Estimated by a model fitted to DFT

We ran surrogate hybrid DFT (HSE06) on the Nb-Zr pair (Nb$_\text{Hf}$–Zr$_\text{Hf}$) in m-HfO$_2$ (remark: shallow levels aren't counted) and found that its (0/1+) CTL above the VBM is 3.75 eV.